Source of all values: a machine-learned model estimating the named method's output, not calculations or measurements. Some random noise has been added.

Next is an interstitial Cu atom trapped by the vacancy-centred Te2V cluster in diamond cubic Si (Fd-3m), where ML-predicted HSE06 puts the sequential binding energy (energy with which the preformed neutral cluster holds one further neutral interstitial) at 2.7 eV.
We report the ML-predicted HSE06 binding energy (positive if they attract) (between neutral defects) for a Ca_Si-Mg_Ge pair in zinc-blende Si₀.₅Ge₀.₅ (ordered arrangement of the alloy atoms) as about 2.6 eV.
Applied to a defect pair of Sb on the Si site and Zr on the Si site in zincblende SiGe (modeled as an ordered alloy), ML-predicted HSE06 gives the pairing energy for neutral pair from neutral constituents (positive = bound) as 0.04 eV.
The total binding energy (neutral cluster relative to all its separate neutral parts, positive if bound) that ML-predicted HSE06 assigns to a vacancy decorated with three P and one In on adjacent substitutional sites in diamond-cubic Ge (Fd-3m) is 4.9 eV.
Q: What is the ML-predicted HSE06 binding energy (energy cost of separating the pair) for neutral pair from neutral constituents for the In_Ge-Ni_Ge complex in zinc blende SiGe (an ordered alloy)? A: 0.13 eV.
With the ML-predicted HSE06 functional, the binding energy (neutral pair from neutral constituents, positive means attraction) for a F interstitial defect adjacent to a substitutional Cr impurity in Ge works out to 1.62 eV.
We consider the cobalt–hydrogen complex (Coᵢ–H_Ge) in zinc-blende Si₀.₅Ge₀.₅ (alloy in an ordered configuration), for which the ML-predicted HSE06 binding energy for neutral defects (energy cost of separating the pair) is 3.66 eV.
Checked the ML-predicted HSE06 binding energy (positive if bound) for neutral defects for O_i–Ag_Si in silicon-I and got 0.9 eV.
Entry for an interstitial Zr atom attached to a vacancy whose nearest neighbours include two Sb in diamond cubic elemental silicon (Fd-3m): ML-predicted HSE06 interstitial detachment energy (cost of moving the added interstitial far from the cluster, all species neutral) = about 2.10 eV.
The ML-predicted HSE06 result for the neutral-interstitial binding energy of the dopant-decorated vacancy N4V in germanium with a single B interstitial attached is 3.82 eV.
